Rough figures, taken from calculations and perturbed at random

Crystal	Symmetry	Case	Theory	Remark	Result
BN	F-43m	interstitial H atom neighboring a missing N atom	approximate DFT-HSE06	v_N–H_i(-1) can rearrange into a lower defect; v_N–H_i can rearrange into a lower defect; v_N can rearrange into a lower defect	binding energy (Fermi level at the conduction band minimum, energy released on pairing) 3.32 eV
beta-Si3N4	P63/m	Ti on Si's site	approximate DFT-HSE06	-	(2−/−) CTL above the VBM 5.63 eV
diamond-cubic Ge	Fd-3m	C on Ge's site next to interstitial H	approximate DFT-HSE06	-	binding energy (Fermi level at the conduction band minimum, energy released on pairing) 1.33 eV
ordered Hf0.5Zr0.5O2	Pc	Ta on the Hf site neighboring La on the Hf site, modeled as an ordered alloy	approximate DFT-HSE06	the host may rearrange around La_Hf–Ta_Hf(+2); the host may rearrange around La_Hf(+1)	binding energy ((La_Hf-Ta_Hf)^2+ from La_Hf^+ + Ta_Hf^+, energy released on pairing) 0.09 eV
MgO	Fm-3m	migration of the Pt interstitial, rock-salt, neutral	approximate DFT-r2SCAN	-	energy barrier for three-dimensional migration 0.95 eV
C	Fd-3m	C self-interstitial neighboring Si at a substitutional site	approximate DFT-HSE06	-	binding energy (neutral pair from neutral constituents, energy released on pairing) 1.17 eV
w-AlN	-	Li on the Al site neighboring Hf on the Al site	approximate DFT-HSE06	-	binding energy ((Hf_Al-Li_Al)^0 from Hf_Al^+ + Li_Al^-, energy released on pairing) 1.11 eV
cubic O3Y2	Ia-3	Si on the Y site neighboring Ge on the Y site	approximate DFT-HSE06	-	binding energy ((Ge_Y-Si_Y)^3+ from Ge_Y^+ + Si_Y^2+, energy released on pairing) 0.74 eV
diamond cubic Si	Fd-3m	B on Si's site next to In on Si's site	approximate DFT-HSE06	-	binding energy (Fermi level at the valence band maximum, energy released on pairing) 0.73 eV
monoclinic HfO2	P2_1/c	Y on the Hf site neighboring S on the O site	approximate DFT-HSE06	S_O–Y_Hf(+7) may not be converged; S_O(+8) may not be converged; the host may rearrange around Y_Hf(+1); a level of S_O–Y_Hf may be missing	binding energy (Fermi level at the host's own trapped hole's level, energy released on pairing) 1.69 eV
wurtzite GaN	P6_3mc	Sn on the Ga site neighboring Fe on the Ga site	approximate DFT-HSE06	-	(0/+) CTL above the VBM 2.16 eV
4H-CSi	P6_3mc	interstitial O atom neighboring a C-on-Si antisite	approximate DFT-HSE06	C_Si–O_i(+1) can rearrange into a lower defect; C_Si–O_i can rearrange into a lower defect	binding energy ((C_Si-O_i)^+ from C_Si^0 + O_i^+, energy released on pairing) 1.71 eV
zinc-blende GaP	F-43m	N on P's site next to a vacancy of P	approximate DFT-HSE06	N_P–v_P can rearrange into a lower defect; v_P can rearrange into a lower defect	binding energy (Fermi level in the middle of the gap, energy released on pairing) -0.24 eV
OSn	P4/nmm	migration of the B interstitial, tetragonal, +1 charge state	approximate DFT-HSE06	r2SCAN's barrier changed by +0.57 eV from the smaller supercell to the larger, so it may not be converged in the cell's size	(0 0 1) in-plane migration barrier 1.37 eV
alpha-quartz GeO2	P3121	N on O's site next to Si on Ge's site	approximate DFT-HSE06	the host may rearrange around N_O–Si_Ge(+2)	(+/2+) CTL above the VBM 1.54 eV
OZn	P6_3mc	migration of the Cu interstitial, wurtzite, +1 charge state	approximate DFT-HSE06	-	(0 0 1) in-plane migration barrier 0.61 eV